# Output of a DFT surrogate for materials that may not exist (not simulated directly)

With ML-HSE06 + spin-orbit coupling, we obtain for the interface of Zn₀.₈₁₂₅Mg₀.₁₈₇₅Se₀.₁₈₇₅Te₀.₈₁₂₅ with AlSb, pseudomorphic on InAs₀.₇₅P₀.₂₅(110) (remark: this method failed a lab check) a hole barrier from the first layer into the second of -0.8 eV.

Calculations on a CaGa₄O₇(101̄) slab (space group C2/c) with ML-r²SCAN yield a surface energy of 1.2 J/m².